Surrogate-model predictions

compound; theory; remark; work of interfacial separation [J/m^2]
tetragonal Ta2Si(101) on top of orthorhombic Ti2Se(100); estimated r2SCAN+rVV10; -; 3.3
orthorhombic Y3TaO7(110) on top of monoclinic BiVO4(110); estimated r2SCAN+rVV10; -; 1.1
orthorhombic Nb3B4(001) on top of orthorhombic HfGe2(010); estimated r2SCAN+rVV10; -; 3.7
cubic Mo(111) on top of hexagonal Hf5Si3(10-11); estimated r2SCAN+rVV10; -; 4.1
tetragonal V3S(110) on top of cubic SnTe(100); estimated r2SCAN+rVV10; this method failed a lab check: work of separation; 1.7
cubic ThTe(110) on top of hexagonal GaN(11-20); estimated r2SCAN+rVV10; this method failed a lab check: work of separation; 1.9
R-3c NdAlO3(10-14) on C2/m AlNbO4(110); estimated r2SCAN+rVV10; -; 1.6
Pm-3m RuAl(111) on P6/mmm TiB2(10-12); estimated r2SCAN+rVV10; -; 5.1